In0.5625Al0.375Ga0.0625As/GaAs0.0625Sb0.9375 on In0.5Ga0.5As(001) | ML-HSE06 + spin-orbit coupling (remark: this method failed a lab check) | valence band offset E_v(In0.5625Al0.375Ga0.0625As) − E_v(GaAs0.0625Sb0.9375): -1.01 eV
AlAs/InAlP (62.5% In) heterojunction, coherently strained to (001)-oriented In0.5625Al0.4375As | ML-HSE06 + spin-orbit coupling (remark: this method failed a lab check) | valence band offset E_v(AlAs) − E_v(In0.625Al0.375P): 0.14 eV
HgZnS (50% Hg)/AlAsP (25% P) heterojunction, coherently strained to (001)-oriented InP | ML-HSE06 + spin-orbit coupling (remark: this method failed a lab check) | valence band offset E_v(Hg0.5Zn0.5S) − E_v(AlAs0.75P0.25): -0.46 eV
InAsP (93.75% P)/In0.25Al0.75As0.1875Sb0.8125 heterojunction, coherently strained to (001)-oriented GaSb | ML-HSE06 + spin-orbit coupling (remark: this method failed a lab check) | valence band offset E_v(InAs0.0625P0.9375) − E_v(In0.25Al0.75As0.1875Sb0.8125): -0.47 eV